Surrogate-model predictions

{"formula": "cubic Si(110) on a cubic OsSi(110) substrate", "xc": "estimated r2SCAN+rVV10", "work of separation [J/m²]": 3.05}
{"formula": "cubic Ta3Al2C(100) on a cubic MgAu(110) substrate", "xc": "estimated r2SCAN+rVV10", "work of separation [J/m²]": 2.59}
{"formula": "Pm-3m PaIr3(111) on P-3m1 BaMg2Bi2(0001)", "xc": "estimated r2SCAN+rVV10", "remark": "this method failed a lab check: work of separation", "work of separation [J/m²]": 2.18}
{"formula": "cubic Ni(100) on a cubic NdCd(100) substrate", "xc": "estimated r2SCAN+rVV10", "work of separation [J/m²]": 3.92}
{"formula": "P6/mmm YB2(10-11) on Fm-3m LaH2(111)", "xc": "estimated r2SCAN+rVV10", "work of separation [J/m²]": 1.57}
{"formula": "cubic Na(100) on a tetragonal RbN3(001) substrate", "xc": "estimated r2SCAN+rVV10", "remark": "this method failed a lab check: work of separation", "work of separation [J/m²]": 0.43}
{"formula": "hexagonal ThNi2(10-10) on an orthorhombic NiB(111) substrate", "xc": "estimated r2SCAN+rVV10", "work of separation [J/m²]": 3.69}
{"formula": "trigonal Co2AlSi2(0001) on an orthorhombic Ag2GeS3(010) substrate", "xc": "estimated r2SCAN+rVV10", "remark": "this method failed a lab check: work of separation", "work of separation [J/m²]": 1.36}
{"formula": "tetragonal Zr2Si(001) on a cubic Li(110) substrate", "xc": "estimated r2SCAN+rVV10", "work of separation [J/m²]": 1.95}
{"formula": "cubic TiW(100) [bcc (100)] on an orthorhombic MoP2(010) substrate", "xc": "estimated r2SCAN+rVV10", "work of separation [J/m²]": 4.48}
{"formula": "tetragonal NbIr(101) on a cubic CoSi2(111) substrate", "xc": "estimated r2SCAN+rVV10", "work of separation [J/m²]": 4.13}
{"formula": "P-6m2 LiPd(10-10) on P3121 GeO2(10-11)", "xc": "estimated r2SCAN+rVV10", "remark": "this method failed a lab check: work of separation", "work of separation [J/m²]": 2.54}